VMnAu<sub>2</sub> (space group P4mm), (001)-oriented surface by an ML model of the study of adsorption in HSE06 (starting from r2SCAN's structures) → adsorption energy of NH3 by HSE06 -0.51 eV
Zr<sub>2</sub>GeC (space group P6<sub>3</sub>/mmc), (10-10)-oriented surface by ML-RPBE → adsorption energy of O by RPBE -1.17 eV